Estimates from a network trained on simulations for possibly hypothetical materials (not simulated directly):

Compound	Space group	Method	Result
Ni7Zr3	Pmm2	ML-r2SCAN	atomization energy per atom with SOC 5.31 eV per atom
MnCoB8	P2/m, No. 10	ML-r2SCAN	magnetization 0.019 T